Estimates from a network trained on simulations for real and hypothetical materials

Calculations on a-Al2O3 covered by crystalline Sn3W with ML-r2SCAN meta-GGA (remark: a learned potential made the glass) yield an unrelaxed W_sep of 0.51 J/m^2. Calculations on Co2Sn2Th [P4/nmm, #129] with ML-r2SCAN meta-GGA yield a plasma energy ħω_p of 2.54 eV. With ML-r2SCAN+rVV10 with HSE06 band edges, we obtain for ML α-In2Se3 (tetrahedral In down) on a NbSe2 electrode (remark: this method failed a lab check) an electron injection barrier of 1.34 eV. With ML-r2SCAN meta-GGA, we obtain for Ag9Ni7 [I4/mmm, #139] a bulk modulus K of 134 GPa. Calculations on the (001) surface of WS2 [I4/mmm] with an ML model of the study of adsorption in HSE06+D4 (starting from r2SCAN's structures) yield a hydrogen adsorption energy E_ads at the HSE06-D4 level of 1.17 eV. With ML-r2SCAN+rVV10, we obtain for Rh(111) on Mo2C(110) (ζ-Fe2N structure) (remark: this method failed a lab check) a work of separation of 4.69 J/m^2. Calculations on a-SnO2–GeO2–ZnO–SiO2 (41 mol% SnO2, 31 mol% GeO2, 23 mol% ZnO, 5 mol% SiO2) with ML-r2SCAN+rVV10 (remark: a learned potential made the glass) yield a density of 5.49 g/cm³. Calculations on Ba3Zn2As2P2Pd2 [P3m1] with ML-r2SCAN meta-GGA yield a G of 30.6 GPa. With an ML model of a dielectric-dependent hybrid + spin-orbit coupling, we obtain for the LaScO3/PbHf0.5Sn0.5O3 heterojunction (substrate: PbZr0.25Sn0.75O3(001)) (remark: this method failed a lab check) an Ec(PbHf0.5Sn0.5O3) - Ec(LaScO3) of -1.89 eV. Calculations on FeHfNi6 [Pmm2, #25] with ML-r2SCAN meta-GGA yield a ΔEf of -0.23 eV/atom. With ML-r2SCAN+rVV10, we obtain for a neutral vacancy on the Ag sublattice in Ag2CaGeSe2Te2 [C2, #5] (Ag-rich) a formation enthalpy of 0.15 eV. With an ML model of the study of adsorption in HSE06 (starting from r2SCAN's structures), we obtain for the CaS4Sc2(112) surface [Fddd, #70] an O adsorption energy (HSE06) of 1.15 eV. With ML-r2SCAN meta-GGA, we obtain for ErNi4PSi3Ti6 [Amm2, #38] a G of 91 GPa. Calculations on Ru(0001) bonded to Pt2Si(112) (ThH2 structure) with ML-r2SCAN+rVV10 (remark: this method failed a lab check) yield a work of separation of 4.04 J/m^2. Calculations on N5Na7 [Cm, #8] with ML-r2SCAN+rVV10 yield a ΔEf of -0.12 eV/atom. With ML-r2SCAN+rVV10, we obtain for a-Hf26Ge40Se34 (at.%) (remark: a learned potential made the glass) a density of 7.67 g/cm³. With ML-r2SCAN+rVV10, we obtain for Mn3O8Pa2 [C2/m, #12] a G of 41.6 GPa. Calculations on the CaOV3(131) surface [Cmcm, #63] with ML-r2SCAN meta-GGA yield a surface energy σ of 1.35 J/m^2. Calculations on the (01-15) surface of ZnMnSe2 [R3m] (from the bulk band edges) with ML-r2SCAN meta-GGA yield a valence band maximum below the vacuum level of 6.12 eV. Calculations on Cr2S12Se4Zn [R-3m, #166] with ML-r2SCAN+U yield a predicted Eg of 0.40 eV. With ML-r2SCAN+rVV10 with HSE06 band edges, we obtain for K(110) bonded to Ga2O3(100) (β-gallia structure) an electron injection barrier of -0.31 eV. Calculations on Ge4O12Y2Zn [Cmme, #67] with ML-HSE06 hybrid DFT yield a predicted Eg of 4.85 eV. Calculations on the Cd0.5Mg0.5Se0.375Te0.625/Zn0.3125Mg0.6875Se0.3125Te0.6875 heterojunction (substrate: ZnTe(001)) with ML-HSE06 + spin-orbit coupling (remark: this method failed a lab check) yield an Ev(Cd0.5Mg0.5Se0.375Te0.625) - Ev(Zn0.3125Mg0.6875Se0.3125Te0.6875) of 0.14 eV. With ML-r2SCAN meta-GGA, we obtain for NdAgMo2O8 [C2/m] a static dielectric constant ε0 of 13.9.